Surrogate-model predictions

Fe(110)/TiC(001) stack; ML-predicted r2SCAN+rVV10 (remark: this method has passed no lab check, and failed one on pairs that react); interfacial work of separation 3.56 J/m^2
Pm-3m FeRh(110) on Pca21 ZrO2(110); ML-predicted r2SCAN+rVV10 (remark: this method failed a lab check: work of separation); interfacial work of separation 1.84 J/m^2
I41/amd Sn(100) on P63mc ZnO(0001)B; ML-predicted r2SCAN+rVV10 (remark: this method failed a lab check: work of separation); interfacial work of separation 1.46 J/m^2
film of P63mc Ru7B3(10-10) on Pm-3m LaSn3(100); ML-predicted r2SCAN+rVV10; interfacial work of separation 3.1 J/m^2
film of P4/mmm FePt(101) on Pnma Sb2Se3(100); ML-predicted r2SCAN+rVV10 (remark: this method failed a lab check: work of separation); interfacial work of separation 1.69 J/m^2
film of I4/mcm Cr5B3(001) on Pbam Ru5Si3(010); ML-predicted r2SCAN+rVV10; interfacial work of separation 5.61 J/m^2
film of P-3m1 PtTe2(0001) on R3m Sb2TeSe2(0001); ML-predicted r2SCAN+rVV10 (remark: this method failed a lab check: work of separation); interfacial work of separation 0.4 J/m^2
Fm-3m Ca(110) on F-43m AlP(100); ML-predicted r2SCAN+rVV10 (remark: this method failed a lab check: work of separation); interfacial work of separation 2.25 J/m^2
R-3m CuCrO2(1-102) on P21/c SrBiO3(10-1); ML-predicted r2SCAN+rVV10; interfacial work of separation 1.7 J/m^2
film of P63/mmc Pm(0001) on P-3m1 ZrTe2(0001); ML-predicted r2SCAN+rVV10; interfacial work of separation 1.73 J/m^2
Pm-3m MgAg(100) on I4/mmm Ca2ZnN2(001); ML-predicted r2SCAN+rVV10 (remark: this method failed a lab check: work of separation); interfacial work of separation 1 J/m^2
film of Pm-3m MgPd(110) on Pm-3m TiIr3(110); ML-predicted r2SCAN+rVV10; interfacial work of separation 3.47 J/m^2
film of P4/nmm TmOI(001) on R-3m YOF(0001); ML-predicted r2SCAN+rVV10; interfacial work of separation 0.23 J/m^2
film of Fm-3m TiN(100) on Pa-3 PtP2(100); ML-predicted r2SCAN+rVV10 (remark: this method failed a lab check: work of separation); interfacial work of separation 2.25 J/m^2
Hf(0001)/BaO-terminated BaTiO3(001) stack; ML-predicted r2SCAN+rVV10 (remark: this method failed a lab check: a work of adhesion's change between two substrates); interfacial work of separation 1.41 J/m^2
Ce(001)/polar orthorhombic hafnia-type HfO2(210) stack; ML-predicted r2SCAN+rVV10 (remark: this method failed a lab check: a work of adhesion's change between two substrates); interfacial work of separation 1.82 J/m^2